| Crystal | Theory | Remark | Gate electrode EWF [eV] |
|---|---|---|---|
| WAs on amorphous SiO2 | ML-r²SCAN | a learned potential made the glass; this method failed a lab check | 4.48 |
| a-Al2O3/BaZr interface | ML-r²SCAN | a learned potential made the glass; this method failed a lab check | 3.26 |
| a-HfO2/Tc interface | ML-r²SCAN | a learned potential made the glass; this method failed a lab check | 4.08 |
| a-Al2O3/crystalline TaZrC2 interface, with 4.5 interfacial O atoms per nm² | ML-r²SCAN | a learned potential made the glass; this method failed a lab check | 3.79 |
| a-Al2O3/crystalline Hf3AlC4 interface | ML-r²SCAN | a learned potential made the glass; this method failed a lab check | 3.65 |
| crystalline HfAlC2 on amorphous SiO2 | ML-r²SCAN | a learned potential made the glass; this method failed a lab check | 3.68 |
| a-Al2O3/CaSb interface | ML-r²SCAN | a learned potential made the glass; this method failed a lab check | 3.52 |
| a-ZrO2/GaV interface, with 2 interfacial O atoms per nm² | ML-r²SCAN | a learned potential made the glass; this method failed a lab check | 4.20 |
| Al3Mn on amorphous HfO2 with 7 O/nm² between them | ML-r²SCAN | a learned potential made the glass; this method failed a lab check | 3.51 |
| HfCa on amorphous ZrO2 | ML-r²SCAN | a learned potential made the glass; this method failed a lab check | 3.56 |
| a-Al2O3/Rh3Au interface | ML-r²SCAN | a learned potential made the glass; this method failed a lab check | 4.93 |
| Pt3Co on amorphous HfO2 | ML-r²SCAN | a learned potential made the glass; this method failed a lab check | 5.00 |
| a-Al2O3/crystalline OsN interface | ML-r²SCAN | a learned potential made the glass; this method failed a lab check | 4.84 |
| a-HfSiO4/largely disordered Al3Pt interface | ML-r²SCAN | a learned potential made the glass; this method failed a lab check | 3.92 |
| a-ZrO2/Co3Au interface | ML-r²SCAN | a learned potential made the glass; this method failed a lab check | 4.48 |
| a-HfO2/largely disordered Zn3Ir interface, with 2 interfacial O atoms per nm² | ML-r²SCAN | a learned potential made the glass; this method failed a lab check | 4.45 |
| PtY on amorphous SiO2 | ML-r²SCAN | a learned potential made the glass; this method failed a lab check | 3.27 |
| a-ZrO2/largely disordered AuZr interface, with 4.5 interfacial O atoms per nm² | ML-r²SCAN | a learned potential made the glass; this method failed a lab check | 3.66 |
| a-Al2O3/crystalline W3MoC4 interface, with 7 interfacial O atoms per nm² | ML-r²SCAN | a learned potential made the glass; this method failed a lab check | 4.92 |
| a-Al2O3/RhTa interface | ML-r²SCAN | a learned potential made the glass; this method failed a lab check | 4.07 |
| a-SiO2/Zr3Pt interface | ML-r²SCAN | a learned potential made the glass; this method failed a lab check | 3.63 |
| crystalline Ir3Os on amorphous HfO2 | ML-r²SCAN | a learned potential made the glass; this method failed a lab check | 4.98 |
| a-ZrO2/CoAu interface, with 4.5 interfacial O atoms per nm² | ML-r²SCAN | a learned potential made the glass; this method failed a lab check | 5.41 |
| a-Al2O3/Ni3Cr interface, with 4.5 interfacial O atoms per nm² | ML-r²SCAN | a learned potential made the glass; this method failed a lab check | 5.23 |
| a-Al2O3/AlGa interface, with 7 interfacial O atoms per nm² | ML-r²SCAN | a learned potential made the glass; this method failed a lab check | 4.03 |
| a-SiO2/crystalline Mo3Ir interface | ML-r²SCAN | a learned potential made the glass; this method failed a lab check | 4.37 |
| a-Al2O3/largely disordered Pt3La interface, with 7 interfacial O atoms per nm² | ML-r²SCAN | a learned potential made the glass; this method failed a lab check | 5.04 |
| a-Al2O3/Y3Au interface, with 4.5 interfacial O atoms per nm² | ML-r²SCAN | a learned potential made the glass; this method failed a lab check | 3.28 |
| Y3Ga on amorphous SiO2 | ML-r²SCAN | a learned potential made the glass; this method failed a lab check | 3.23 |
| a-ZrO2/RuSc interface | ML-r²SCAN | a learned potential made the glass; this method failed a lab check | 3.69 |
| a-ZrO2/crystalline NbBa interface, with 2 interfacial O atoms per nm² | ML-r²SCAN | a learned potential made the glass; this method failed a lab check | 3.40 |
| crystalline Nb3Ta on amorphous HfSiO4 with 4.5 O/nm² between them | ML-r²SCAN | a learned potential made the glass; this method failed a lab check | 4.21 |